# Machine-learning estimates for possibly hypothetical materials

LuTe₃ homobilayer; ML-r²SCAN+rVV10 (remark: this method failed a lab check); reversible work of separation per unit interface area: 0.391 J m⁻²